{"compound": "Mn3Zn2O8", "space_group": "P4332", "system": "calculated at 300 K", "method": "ML-r2SCAN+U", "κ_lat [W/mK]": 15.3}
{"compound": "WHgInSc3O10", "space_group": "P312", "system": "calculated at 300 K", "method": "ML-DFT (r2SCAN)", "κ_lat [W/mK]": 2.79}